Estimated by a model fitted to DFT

P21/m ZrTe3(001) on Fd-3m ZnFe2O4(100) / ML-estimated r2SCAN+rVV10 (remark: this method failed a lab check: work of separation) / work of separation 0.52 J/m²
Mo₂C (010) (Pbcn)/BaAu₂O₄ (110) (I4₁/a) interface / ML-estimated r2SCAN+rVV10 (remark: this method failed a lab check: work of separation) / work of separation 3.21 J/m²
Cr₅B₃ (001) (I4/mcm)/LaRh₂ (100) (Fd3̄m) interface / ML-estimated r2SCAN+rVV10 / work of separation 4.27 J/m²
Ta₂B (001) (I4/mcm)/Li (111) (Im3̄m) interface / ML-estimated r2SCAN+rVV10 / work of separation 2.31 J/m²
FeCo (110) (Pm3̄m)/AgCoO₂ (101̄0) (P6₃/mmc) interface / ML-estimated r2SCAN+rVV10 (remark: this method failed a lab check: work of separation) / work of separation 2.37 J/m²
V₂AlC (0001) (P6₃/mmc)/ZrTe (101̄0) (P6̄m2) interface / ML-estimated r2SCAN+rVV10 / work of separation 2.27 J/m²
TaB (001) (Cmcm)/Cu₆Sn₅ (110) (C2/c) interface / ML-estimated r2SCAN+rVV10 / work of separation 3.15 J/m²
Fm-3m ScSb(100) on R-3m LiRhO2(10-14) / ML-estimated r2SCAN+rVV10 (remark: this method failed a lab check: work of separation) / work of separation 1.72 J/m²
Mn₂Au (103) (I4/mmm)/NbAs (101) (I4₁md) interface / ML-estimated r2SCAN+rVV10 / work of separation 2.8 J/m²
Cmcm ScSi(001) on Pm-3m VIr3(100) / ML-estimated r2SCAN+rVV10 / work of separation 4.43 J/m²
Bi₂Te₃ (0001) (R3̄m)/NaF (100) (Fm3̄m) interface / ML-estimated r2SCAN+rVV10 / work of separation 0.22 J/m²
Fm-3m PbF2(111) on R-3m RbYS2(0001) / ML-estimated r2SCAN+rVV10 / work of separation 0.25 J/m²
TiAl (001) (P4/mmm)/ZrTe (101̄0) (P6̄m2) interface / ML-estimated r2SCAN+rVV10 / work of separation 2.99 J/m²
Nb₃B₄ (001) (Immm)/Nb₃Al₂C (100) (P4₁32) interface / ML-estimated r2SCAN+rVV10 / work of separation 4.91 J/m²
CuAu (001) (P4/mmm)/MgI₂ (0001) (P3̄m1) interface / ML-estimated r2SCAN+rVV10 (remark: this method failed a lab check: work of separation) / work of separation 0.41 J/m²
baddeleyite-type HfO₂ (111) covered by La (111) / ML-estimated r2SCAN+rVV10 (remark: this method failed a lab check: a work of adhesion's change between two substrates) / work of separation 1.67 J/m²
Fd-3m NdMg2(110) on Pm-3m NiAl(110) / ML-estimated r2SCAN+rVV10 / work of separation 2.34 J/m²
BeAl₂O₄ (101) covered by Ru (0001) / ML-estimated r2SCAN+rVV10 (remark: this method failed a lab check: a work of adhesion's change between two substrates) / work of separation 1.48 J/m²
BaAg₂ (011) (Imma)/Rb₂S₅ (001) (P2₁2₁2₁) interface / ML-estimated r2SCAN+rVV10 (remark: this method failed a lab check: work of separation) / work of separation 1.18 J/m²
TiTc (110) (Pm3̄m)/Ga₂O₃ (0001) (R3̄c) interface / ML-estimated r2SCAN+rVV10 (remark: this method failed a lab check: work of separation) / work of separation 2.21 J/m²
NiAs (101̄0) (P6₃/mmc)/Ta₃Al₂C (100) (P4₁32) interface / ML-estimated r2SCAN+rVV10 / work of separation 2.85 J/m²
TiIr₃ (110) (Pm3̄m)/NdHg (111) (Pm3̄m) interface / ML-estimated r2SCAN+rVV10 / work of separation 3.84 J/m²